* SrLiAsS3 (P21/c): ML-DFT-HSE06 predicted bandgap 2.78 eV
* Hf3Sc6Sn5S21 (P-1, triclinic): ML-DD-RSH-CAM with spin-orbit coupling predicted bandgap 1.66 eV
* Mg16Te3Se12S (Pmn21, orthorhombic): ML-DFT-HSE06 predicted bandgap 3.22 eV
* Si2Se3 (Cm, monoclinic): ML-DFT-HSE06 predicted bandgap 2.87 eV
* KTlMgF6 (Imma, orthorhombic): ML-DFT-HSE06 predicted bandgap 5.04 eV
* Te2PdPtCl4 (P-1, triclinic): ML-DFT-HSE06 predicted bandgap 1.56 eV
* KNa3MoO5 (C2/m, monoclinic): ML-DFT-HSE06 predicted bandgap 4.58 eV
* LiCuF2 (P1, triclinic): ML-DFT-HSE06 predicted bandgap 2.86 eV